Machine-learning estimates, not calculations

{"compound": "monoclinic ZrO2", "space_group": "P21/c", "system": "interstitial hydrogen paired with a sodium interstitial", "method": "ML-predicted HSE06", "binding energy (positive if they attract) (Fermi level at mid-gap) [eV]": -0.04}